Estimates for ideal, clean interfaces

We ran surrogate r²SCAN+rVV10 on P4/mmm TaRu(101) on P6/mmm MgB2(10-11) and found that its work of separation is 4.4 J/m². When a CdCN2(11-20) (R-3m)/CaPdF6(01-12) (R-3) stack is calculated with surrogate r²SCAN+rVV10, the work of separation is 0.9 J/m². We ran surrogate r²SCAN+rVV10 on a V3B4(110) (Immm)/Na(100) (Im-3m) stack and found that its work of separation is 1.4 J/m². We ran surrogate r²SCAN+rVV10 on a ZnO(11-20) (P63mc)/CuBr(110) (F-43m) stack and found that its work of separation is 0.6 J/m². We ran surrogate r²SCAN+rVV10 on a LiF(100) (Fm-3m)/ThCl4(101) (I41/amd) stack and found that its work of separation is 0.3 J/m². We ran surrogate r²SCAN+rVV10 on Aem2 Ta3S2(010) on P63/mmc NiAs(10-11) and found that its work of separation is 0.9 J/m². When a GeO2(10-11) (P3121)/MgWO4(010) (P2/c) stack is calculated with surrogate r²SCAN+rVV10, the work of separation is 0.8 J/m². We ran surrogate r²SCAN+rVV10 on CuZn(110)/LaAlO3(10−10) (remark: this method failed a lab check: a work of adhesion's change between two substrates) and found that its work of separation is 0.8 J/m². When a KSmS2(10-14) (R-3m)/InP(100) (F-43m) stack is calculated with surrogate r²SCAN+rVV10, the work of separation is 0.7 J/m². We ran surrogate r²SCAN+rVV10 on an In(101) (I4/mmm)/AlAs(110) (F-43m) stack (remark: this method failed a lab check: work of separation) and found that its work of separation is 0.7 J/m². When a MoN(11-20) (P63mc)/Sb2Te3(0001) (R-3m) stack is calculated with surrogate r²SCAN+rVV10 (remark: this method failed a lab check: work of separation), the work of separation is 1.4 J/m². When a PbSe(100) (Fm-3m)/CdO(100) (Fm-3m) stack is calculated with surrogate r²SCAN+rVV10, the work of separation is 0.8 J/m². When Pm-3m NdZn(100) on I-42m Cu2CdSnS4(001) is calculated with surrogate r²SCAN+rVV10 (remark: this method failed a lab check: work of separation), the work of separation is 2.7 J/m². We ran surrogate r²SCAN+rVV10 on a Hf3AlN(001) (Cmcm)/PdCoO2(01-12) (R-3m) stack and found that its work of separation is 3.7 J/m². When a KZnF3(100) (Pm-3m)/GaGeTe(0001) (R-3m) stack is calculated with surrogate r²SCAN+rVV10, the work of separation is 0.3 J/m². When a HfRu(110) (Pm-3m)/Ti2InN(0001) (P63/mmc) stack is calculated with surrogate r²SCAN+rVV10, the work of separation is 4.9 J/m². When a MoSi2(001) (I4/mmm)/Ca4As2O(001) (I4/mmm) stack is calculated with surrogate r²SCAN+rVV10 (remark: this method failed a lab check: work of separation), the work of separation is 1.2 J/m². We ran surrogate r²SCAN+rVV10 on a Pt2Si(101) (I4/mmm)/TiAl(101) (P4/mmm) stack and found that its work of separation is 3.4 J/m². We ran surrogate r²SCAN+rVV10 on an Ir(100) (Fm-3m)/NdPt2(110) (Fd-3m) stack and found that its work of separation is 4.2 J/m². We ran surrogate r²SCAN+rVV10 on P212121 BeO2H2(001) on F-43m ZnTe(110) and found that its work of separation is 0.4 J/m². When a Ti5Te4(110) (I4/m)/Pd(111) (Fm-3m) stack is calculated with surrogate r²SCAN+rVV10, the work of separation is 2.6 J/m². When a Si2N2O(100) (Cmc21)/Sb2Te2Se(0001) (R-3m) stack is calculated with surrogate r²SCAN+rVV10, the work of separation is 0.7 J/m². We ran surrogate r²SCAN+rVV10 on a Mo5Ge3(101) (I4/mcm)/TiSb2(110) (I4/mcm) stack and found that its work of separation is 2.6 J/m². When Im-3m W(110) on P2/c InTaO4(110) is calculated with surrogate r²SCAN+rVV10 (remark: this method failed a lab check: work of separation), the work of separation is 1.9 J/m².